Estimates, from a fitted model

Columns: ML-estimated work function φ [electronvolts]; ML-estimated polycrystalline bulk modulus [GPa]; ML-estimated volume per atom [Å³/atom]
cobalt iron telluride (Co0.15Fe0.85Te0.92), 4.68 39.6 21
intermetallic Sm0.9Pr0.1, 2.83 35.8 33
TlBi0.07Sb0.93Te2, 4.74 33.3 33
nickel selenide (Ni17Se18), 5.27 97 15.6
ZrS0.28Se1.72, 5.31 37.2 25
TeP, 4.75 25.8 26
BaRbCl3, 3.54 20.9 35
Sr2LiCI3O2, 4.13 25.4 26
barium ozonide, 4.87 24.4 15.7
BiPTeSe2 (R-3m, no. 166), 5.09 38.3 28
CuCBrN, 5.04 23.9 19.8
FeSe0.92Te0.08, 5.01 34.7 19.4
ordered Nb3Sn1.5Ge0.5SeS9, 5.24 43.9 22
intermetallic Sn2MnTb2, 3.55 69 24
V2Ge2S9, 5.33 21.4 22
neodymium oxide (NdO6), 5.31 34.7 14.7
ZnTe9, 4.95 25.3 33
lanthanum strontium boride (La0.25Sr0.75B6), 2.57 163 10.5
Zr0.6Hf0.4TlCuS3 (Cmcm), 3.95 48.9 21
Sn0.03BiTe0.97Br, 5.42 22.1 34
La0.16Ca0.84B6, 2.73 166 10.3
As2CCl3H5Sn (Pm-3m, no. 221), 4.88 12.4 17.8
H6PtCNCl3, 5.17 14.2 13.2
Tl6Si2Pt21, 4.84 190 16.4
beryllium palladium oxide (BePdO2), 5.27 179 9.8
La0.73Sr0.27B6, 2.51 169 10.3
thulium aluminum scandium oxide (TmAl0.8Sc0.2O3), 4.51 195 11.0
germanous oxide, 5.52 39.6 15.0
cesium iron phosphide (CsFe2P2) (I4/mmm, no. 139), 1.55 48.5 21
intermetallic Y13Au4, 3.08 56 28
intermetallic Y2Pt, 3.05 80 25
CaMgSi0.8Ge0.2, 2.64 54 23